Estimates, from a fitted model

# ML-estimated E_g [electron volts]
HoIO: 4.53
EuAg2GeSe3.68S0.32: 1.80
Mg2Si0.04Ge0.96Se4: 2.08
CaSe0.97S0.03: 4.05
CaAlGeF: 0.98
Al(CuTe)3: 1.33
Ga4Pt(SbS5)2: 1.92
NaCl0.94Br0.06: 8.08